ML-r2SCAN gives the crystalline Hf₃Tl–amorphous ZrO₂ interface (remark: a learned potential made the glass; this method failed a lab check) an eWF of 3.59 eV.